Predictions of a model fitted to DFT for possibly hypothetical materials

Within ML-r2SCAN+rVV10, from the Fermi surface, TiNbS4 (titanium niobium sulfide) in P2/m, no. 10 is found to have a mean plasma frequency of 3.5 eV.

Within ML-DFT (r2SCAN), Rh2GdB2C in I4/mmm, no. 139 is found to have a plasma frequency of 4.6 eV.

Sr2Cu3Ag5 intermetallic in Ibam, no. 72 was studied in ML-DFT (r2SCAN), where its plasma frequency equals 4.3 eV.

Sb2Ni2Ir2GaAl in Pm was studied in ML-DFT (r2SCAN), where its plasma frequency equals 4.4 eV.

BaTi5SnGePd3 in P4/nmm was studied in ML-DFT (r2SCAN), where its plasma frequency equals 2.6 eV.

Pd4Ni3In4CrAl4 in R3m, no. 160 was studied in ML-DFT (r2SCAN), where its plasma frequency equals 5.0 eV.

Within ML-DFT (r2SCAN), Sr2ScAgSb2Pt11 in C2/m, no. 12 is found to have a plasma frequency of 3.0 eV.

Within ML-DFT (r2SCAN), AuPtPdAl2Sr in P-3m1, no. 164 is found to have a plasma frequency of 5.4 eV.

Within ML-DFT (r2SCAN), AlFe2GeSi in P4/nmm, no. 129 is found to have a plasma frequency of 3.1 eV.

Y6Pt5Zn in Immm was studied in ML-DFT (r2SCAN), where its plasma frequency equals 5.0 eV.

PdAg3H (palladium silver hydride) in P4/mmm, no. 123 was studied in ML-DFT (r2SCAN), where its plasma frequency equals 6.6 eV.

Within ML-DFT (r2SCAN), V2Ru3Si2 (vanadium ruthenium silicide) in R3m, no. 160 is found to have a plasma frequency of 0.9 eV.

Ac5AsTe5 in C2/m, no. 12 was studied in ML-r2SCAN+rVV10, where its plasma frequency equals 3.0 eV.

Ba3Pd6In5 intermetallic in Immm, no. 71 was studied in ML-DFT (r2SCAN), where its plasma frequency equals 3.3 eV.

K2Ba3Ag18 intermetallic in R-3m, no. 166 was studied in ML-DFT (r2SCAN), where its plasma frequency equals 3.6 eV.

Mg6Rh5Ag intermetallic in Cmmm, no. 65 was studied in ML-DFT (r2SCAN), where its plasma frequency equals 5.4 eV.